A fitted model's guesses for known or invented materials (not first-principles results):

We ran ML-r2SCAN+rVV10 on Y3GeTe2 [P-3m1] and found that its modulus of rigidity is 41.1 GPa.
When Cs2SnSeS2 [C2/m] is calculated with ML-r2SCAN+rVV10, the modulus of rigidity is 5.8 GPa.
When niobium aluminum carbide (Nb4AlC3) [#194] is calculated with ML-r²SCAN, the modulus of rigidity is 153 GPa.
When dysprosium niobium boride (DyNbB4) [#191] is calculated with ML-r²SCAN, the modulus of rigidity is 224 GPa.
When LaNiCuSn2 [P4/nmm] is calculated with ML-r²SCAN, the modulus of rigidity is 42.5 GPa.
We ran ML-r²SCAN on TiMn7Pd8Sb8 [F-43m] and found that its modulus of rigidity is 33.5 GPa.
We ran ML-r²SCAN on gold boride (Au5B2) [#15] and found that its modulus of rigidity is 22.1 GPa.
When RaCa3Zr2Tc2O12 [P4/mmm] is calculated with ML-r²SCAN, the modulus of rigidity is 95 GPa.
We ran ML-r2SCAN+rVV10 on Ba4SiAs4 [#137] and found that its modulus of rigidity is 20.7 GPa.
When MnGaO3 [C2/m] is calculated with ML-r²SCAN, the modulus of rigidity is 61 GPa.
When Cu5Si2Se7 [C2] is calculated with ML-r²SCAN, the modulus of rigidity is 27.8 GPa.
We ran ML-r²SCAN on As3NiPt2 [#123] and found that its modulus of rigidity is 38.8 GPa.
We ran ML-r2SCAN+rVV10 on layered perovskite strontium pyroniobate [#36] and found that its modulus of rigidity is 61 GPa.
When Ba3ZnCu4W [P-4] is calculated with ML-r²SCAN, the modulus of rigidity is 13.6 GPa.
When Sc5AsSe5 [#12] is calculated with ML-r2SCAN+rVV10, the modulus of rigidity is 52 GPa.
When Au4Pd3Cu2Zn8Sc [#156] is calculated with ML-r²SCAN, the modulus of rigidity is 27.6 GPa.